Within ML-r²SCAN+rVV10 shifted to the HSE06 gap, niobium dioxyfluoride (NbO₂F) in No. 62 is found to have a η_max of an ideal 0.5 μm thick solar cell (direct transitions only) of 0.0 %. Ti2FeNiP2 in I-42d was studied in ML-r²SCAN shifted to the HSE06 gap, where its η_max of an ideal 0.5 μm thick solar cell (direct transitions only) equals 20.2 %.